ML estimates for real and hypothetical materials (not simulated directly):

Crystal; Symmetry; Functional; Result
CaBi2Nb2O9; Cmc21; ML-r²SCAN; binding energy of the electron polaron 220 meV
Sn3Tl9Gd3Se14; Pbam; ML-r²SCAN+rVV10; energy distance to the next-lowest conduction band with the same spin orientation 0.12 eV
AlMg5Sr6; Cmmm; ML-r²SCAN; solar absorptance of an opaque sample 35.6 %
HgSnAg3Al3Te7; P-3; ML-r²SCAN+rVV10; energy difference between the first and second conduction bands 0.46 eV